These calculated values have been blurred a little, so none is exact

- HfO2 (space group Pca21), H interstitial in the +1 charge state, polar orthorhombic: approximate HSE06 hopping barrier for long-range diffusion (along [0 0 1]) 0.95 eV